Properties predicted by machine learning for real and hypothetical materials (not simulated directly).

monoclinic Cs2LiCaNbV2O10 [P21/c, No. 14] by ML-r2SCAN => formation energy -2.77 eV/atom
HgBiSb [I4mm] by ML-r2SCAN+rVV10 => plasma frequency 7.29 eV
orthorhombic KAgTa2Si4O14 [Cmm2, No. 35] by ML-r2SCAN (remark: without LO-TO splitting) => highest zone-center phonon 1185 cm-1
amorphous La-W-Al-O (cation ratio La:W:Al = 58:32:10) by ML-r2SCAN with HSE06's shift (remark: a learned potential made the glass; this method failed a lab check) => estimated Tauc gap 4.50 eV
triclinic C8H7BaNO5(001) surface [P-1, No. 2], from the bulk band edges by ML-r2SCAN+U => ionization potential 5.95 eV
Si0.4375Ge0.5625/ZnS0.3125Se0.6875 on Si0.5Ge0.5(001) by ML-HSE06 with spin–orbit coupling (remark: this method failed a lab check) => electron barrier from the first layer into the second 0.10 eV
tetragonal intermetallic ScTi3Zn2Ga10(101) surface [P4/mmm, No. 123] by an ML model of the study of adsorption in HSE06 (starting from r2SCAN's structures) => adsorption energy of C by HSE06 2.53 eV
cubic ScPdSb(110) with an orthorhombic CaBr2(010) overlayer by ML-r2SCAN+rVV10 with HSE06 band edges => valence offset (film less substrate) -3.95 eV
Tl(0001)/1L-PbI2 contact by ML-r2SCAN+rVV10 with HSE06 band edges (remark: this method failed a lab check) => electron barrier -0.43 eV
monoclinic intermetallic RuPtAl2(10-3) surface [P21, No. 4] by ML-RPBE => adsorption energy of O by RPBE -0.49 eV
crystalline V3HfN4 gate on amorphous HfO2, interfacial oxygen 7 nm⁻² by ML-r2SCAN (remark: a learned potential made the glass; this method failed a lab check) => effective work function 5.19 eV
cubic zinc indium phosphide ZnInP [F-43m, No. 216] by ML-r2SCAN+rVV10 => estimated band gap 0.00 eV
Al3CuSn4 [P-3m1], (10-10) surface by ML-r2SCAN => work function 4.24 eV
La3PN5 [I4/mcm], (100) surface by ML-r2SCAN => surface energy 1.02 J/m2
hexagonal C2Ag7BaS8P [P63, No. 173] by ML-r2SCAN+rVV10 => shear modulus 15.7 GPa
GaAs/GaAs0.0625Sb0.9375 interface, coherently strained to (001)-oriented InP by ML-HSE06 with spin–orbit coupling (remark: this method failed a lab check) => hole barrier from the first layer into the second -0.62 eV